Approximate values from a learned model for possibly hypothetical materials (not calculations).

[ML-r2SCAN+rVV10] In (101)/Pt2Si (112): spacing = 2.22 Å
[ML-r2SCAN+rVV10] AgMg (110)/rutile-type SiO2 (100): spacing = 2.48 Å
[ML-r2SCAN+rVV10] Pd (111)/Al2SiO5 (001): spacing = 1.93 Å
[ML-r2SCAN+rVV10] NiAl (110)/CoSi (001): spacing = 1.88 Å
[ML-r2SCAN+rVV10] Bi (0001)/Hf-terminated SrHfO3 (010): spacing = 2.72 Å
[ML-r2SCAN+rVV10] V (110)/Nb2O5 (111): spacing = 1.01 Å
[ML-r2SCAN+rVV10] Ga (010)/PdCoO2 (01−12): spacing = 1.44 Å
[ML-r2SCAN+rVV10] Pd (111)/NiSi2 (111): spacing = 1.74 Å
[ML-r2SCAN+rVV10] NiAl(110) on Li-ended LiAlO2(101) (γ-LiAlO2 structure): spacing = 1.94 Å
[ML-r2SCAN+rVV10] Au (111)/ZrC (001): spacing = 2.43 Å
[ML-r2SCAN+rVV10] Ag (111)/PdSi (111): spacing = 1.86 Å
[ML-r2SCAN+rVV10] K (110)/B-terminated TaB2 (0001): spacing = 2.48 Å
[ML-r2SCAN+rVV10] Nb (110)/SnO2-terminated BaSnO3 (001): spacing = 1.59 Å
[ML-r2SCAN+rVV10] Ru (0001)/BaO (001): spacing = 2.46 Å
[ML-r2SCAN+rVV10] Os(0001) on VC(001) (rock salt structure): spacing = 1.68 Å
[ML-r2SCAN+rVV10] Pb (111)/TiC (110): spacing = 2.09 Å
[ML-r2SCAN+rVV10] Zr (0001)/ZnAl2O4 (001): spacing = 1.67 Å
[ML-r2SCAN+rVV10] Ni(111) on Sn-ended Zr2SnC(0001) (211 MAX structure): spacing = 2.22 Å
[ML-r2SCAN+rVV10] Ir (001)/Si-terminated RuSi (111): spacing = 1.60 Å
[ML-r2SCAN+rVV10] K (110)/SrVO3 (110): spacing = 1.59 Å
[ML-r2SCAN+rVV10] Ag (111)/corundum-type Ga2O3 (11−20): spacing = 2.16 Å
[ML-r2SCAN+rVV10] Au (001)/NiGe (111): spacing = 1.85 Å
[ML-r2SCAN+rVV10] Ta (110)/TiSi (210): spacing = 1.89 Å
[ML-r2SCAN+rVV10] Li (110)/CdF2 (111): spacing = 1.11 Å